Machine-learning estimates for materials that may not exist (not simulated directly)

According to ML-DFT-PBEsol, trigonal VHf₄N₃S₂(0001) surface in P3̄m1 has a surface formation energy of 1.3 J m-2.
At the ML-DFT-r2SCAN level, orthorhombic Sn₄Pt₂Al₅ in Pbam shows an intraband plasma frequency of 4.4 eV.
According to ML-DFT-r2SCAN, the (10-2) surface of Ti3NbInGe7 in C2 has a work function of 4.3 eV.
At the ML-r2SCAN+rVV10 level, melt-quenched amorphous S₈₃Se₁₇ (remark: a learned potential made the glass) shows an energy of formation ΔEf of 0.1 eV atom⁻¹.
According to ML-DFT-r2SCAN, orthorhombic Zn₄LaCa in Immm has a rigidity modulus of 23 GPa.
At the ML-GW (G₀W₀@r2SCAN) level, orthorhombic CrHoAc₆O₁₂ in Cmc2₁ (remark: 4f levels left out) shows an estimated E_gap of 4.0 eV.
At the ML-r2SCAN+rVV10 level, bilayer GeSb₂Se₄ (remark: this method failed a lab check) shows a work of separation W_sep of 0.32 J m-2.
According to ML-r2SCAN with HSE06 band edges, Pt3In on Ge(111) (remark: this method failed a lab check) has a Schottky barrier Φn of 0.7 eV.
According to ML-r2SCAN+rVV10, I41md NbP(103) on Fm-3m Pt(111), fit 2 (remark: this method failed a lab check) has a W_sep of 3.7 J m-2.
According to ML-GW (G₀W₀@r2SCAN), Na2PbO3 in C2/c has an estimated E_gap of 2.7 eV.
According to ML-r2SCAN+rVV10 with HSE06 band edges, the In(101)–YVO₄(100) interface has a Schottky barrier Φn of 0.2 eV.
At the ML-DFT-r2SCAN level, the Zn_Sr–Sr_Zn double antisite in orthorhombic ZnSr in Pnma (charge: 0) shows an E_f (close antisite pair) of 2.6 eV.
According to ML-DFT-r2SCAN, rhombohedral MgLiCl₃ in R3c has a rigidity modulus of 21 GPa.
According to ML-DFT-r2SCAN, a dilute Ba impurity in Al has an enthalpy of solution from the pure element of 3.2 eV.
At the ML-DFT-r2SCAN level, trigonal Rh₂Ac₃(101̄0) surface in P3₁ shows a work function of 2.5 eV.
According to ML-r2SCAN+rVV10, WSe₂ monolayer in contact with Rh(110) has an unrelaxed W_sep of 1.4 J m-2.
At the ML-r2SCAN, quasi-harmonic to first order level, orthorhombic Hf₉MgP₃Pd₂ in Cmcm shows an average linear CTE at 300 K (r2SCAN) of 8 10⁻⁶/K.
At the ML-r2SCAN+rVV10 with HSE06 band edges level, the Mg(0001)–TeO₂(101) interface shows a Schottky barrier Φn of 1.3 eV.
At the ML-r2SCAN+rVV10 level, cubic Ba₃GeO(100) surface in Pm3̄m shows a work function of 2.1 eV.
According to ML-r2SCAN+U, tetragonal Au₂CdO₄(001) surface in I4₁/amd has an ionisation energy of 6.5 eV.
At the ML-DFT-r2SCAN level, tetragonal Zn₂Y₅Te in I4/mcm shows a room-temperature resistivity of 137 μΩ-cm.
At the ML-HSE06+SOC level, In0.5625Ga0.4375As/InP on GaP0.75Sb0.25(110) (remark: this method failed a lab check) shows an Ev(In₀.₅₆₂₅Ga₀.₄₃₇₅As) - Ev(InP) of 0.5 eV.
At the ML-DFT-HSE06 level, triclinic YAgSe₂O₈(001) surface in P1̄ (from the bulk band edges) shows an ionisation energy of 8.2 eV.
At the ML-DFT-r2SCAN level, orthorhombic FeNbSc₂N₄(001) surface in Pmmm shows a surface formation energy of 1.4 J m-2.
According to ML-DFT-r2SCAN, monoclinic TaGdCa₂O₆ in P2₁ has a B0 of 143 GPa.
According to ML-r2SCAN+rVV10 with HSE06 band edges, Ca(111) on Sr-ended SrZrO3(010) (orthorhombic perovskite structure) has a Schottky barrier Φn of 0.7 eV.
According to ML-r2SCAN+rVV10, amorphous Ba44Ni28Ta22Bi6 oxide (remark: a learned potential made the glass) has a Young's modulus of 52 GPa.
At the ML model of a learned potential level, melt-quenched amorphous Te₀.₆₃Al₀.₃₇O₀.₉₆N₀.₅₇ shows a density ρ of 4.4 g/cc.
According to ML-DFT-r2SCAN, orthorhombic W₃Tl₂O₁₂(051) surface in Imm2 has an ionisation energy of 7.8 eV.
According to an ML model of a dielectric-dependent hybrid+SOC, Ba₀.₅Pb₀.₅ZrO₃/LaAl₀.₂₅Lu₀.₇₅O₃ on KTaO₃(001) (remark: this method failed a lab check) has an Ev(Ba₀.₅Pb₀.₅ZrO₃) - Ev(LaAl₀.₂₅Lu₀.₇₅O₃) of 0.1 eV.
At the ML-DFT-r2SCAN level, hexagonal InTi₄SiB₂ in P6̄m2 shows an estimated E_gap of 0.0 eV.
At the ML-DFT-r2SCAN level, largely disordered PbTa on amorphous Al2O3 with 7 O/nm² between them (remark: a learned potential made the glass) shows a rigid work of separation of 1.8 J m-2.